# Output of a DFT surrogate for real and hypothetical materials

Compound	Space group	System	Method	Remark	Result
Al (111) deposited on LaGaO3 (010)	-	-	ML-r2SCAN+rVV10 with HSE06 band edges	-	Schottky barrier Φ_n 1.9 eV
bilayer of SbS2	-	-	ML-r2SCAN+rVV10	this method failed a lab check	work of separation W_sep 0.32 J/m^2
LiEu2Al(1 0 1)	P4/mmm, No. 123	-	ML-r2SCAN+rVV10	-	surface energy γ 0.8 J/m^2
Nd3NSe3	Pnma, No. 62	-	ML-GW (G0W0@r2SCAN)	4f levels left out	estimated band gap 2.2 eV
Mn5Zn4In6Ag20	P1, No. 1	-	ML-DFT-r2SCAN	-	estimated band gap 0.0 eV
Mg2PdFe(1 1 0)	P4/mmm, No. 123	-	ML-DFT-r2SCAN	-	DFT-r2SCAN OH adsorption energy -1.6 eV
Pd3P/AlGaN2 (0001)	-	-	ML-r2SCAN with HSE06 band edges	this method failed a lab check	Schottky barrier Φ_n 1.9 eV
La0.5Y0.5ScO3/PbTiO3 on SrSnO3(001)	-	-	an ML model of a dielectric-dependent hybrid+SOC	this method failed a lab check	VBO (La0.5Y0.5ScO3 relative to PbTiO3) -1.1 eV
Gd4ZnW2O13	Fd-3m, No. 227	Zn vacancy (V_Zn) diffusion, ion charge: 2, path: the easiest	ML-r2SCAN on a learned potential's paths	-	diffusion barrier 1.9 eV
Mg2Ir3Sn	P-62m	-	ML-DFT-r2SCAN	-	shear elastic modulus 69 GPa
Ni3PdSi4(0 0 1)	P21/m, No. 11	-	ML-DFT-r2SCAN	-	meta-GGA (r2SCAN) adsorption energy for *S -1.4 eV
bilayer of WLi2S4	-	-	ML-r2SCAN+rVV10	this method failed a lab check	work of separation W_sep 0.18 J/m^2